Output of a DFT surrogate for possibly hypothetical materials

Calculations on the In0.4375Ga0.5625As0.5Sb0.5/In0.1875Al0.0625Ga0.75Sb interface, coherently strained to (001)-oriented GaSb with ML-HSE06 with spin–orbit coupling (remark: this method failed a lab check) yield a hole barrier from the first layer into the second of -0.26 eV.
Calculations on Cs4Ge2Te7 (space group C2/c, no. 15) with ML-r2SCAN+rVV10 yield a mean lattice thermal conductivity with one isotope of each element at 300 K by the Boltzmann equation in r2SCAN of 0.253 W/(m K).
With ML-r2SCAN+rVV10, we obtain for the (010) surface plane of Au2HfO5 (space group P1, no. 1) an ionization potential of 6.89 eV.
Calculations on Zr2CO6 (space group P-1) with ML-r2SCAN+rVV10 yield a mean electron mass of 2.16 electron masses.
Calculations on Ca3CdS4 (space group P-43m, no. 215) with ML-r2SCAN+rVV10 yield a static permittivity of 6.7.
Calculations on the (001) surface plane of Cs2Ba2O3 (space group C2/m, no. 12) with ML-r2SCAN yield an ionization potential of 1.65 eV.
Calculations on Cu2FeAsO6 (space group P1, no. 1) with ML-r2SCAN yield an electronic permittivity of 6.47.
Calculations on the In0.0625Al0.4375Ga0.5N/In0.125Al0.5625Ga0.3125N interface, coherently strained to (0001)-oriented GaN with ML-HSE06 with spin–orbit coupling (remark: this method failed a lab check) yield an electron barrier from the first layer into the second of -0.05 eV.
Calculations on amorphous SiO2/HfO2 with an oxide layer of 75% P and 25% Ce with ML-r2SCAN (remark: a learned potential made the glass; this method failed a lab check; the HfO2 is largely crystalline) yield a threshold shift of -0.635 V.
Calculations on hexagonal tungsten carbide (10-10) grown on cubic magnesium ditelluride (100) with ML-r2SCAN+rVV10 (remark: this method failed a lab check) yield a work of separation of 0.95 J/m².
With ML-r2SCAN+rVV10, we obtain for amorphous SiZnTiOx (Si:Zn:Ti = 71:17:12) (remark: a learned potential made the glass) a density of 2.69 g/cm³.
With ML-r2SCAN+rVV10, we obtain for amorphous SiBC (atomic ratio Si:B:C = 32:48:20, density 2.492 g/cm³) (remark: a learned potential made the glass) a formation energy of 0.29 eV/atom.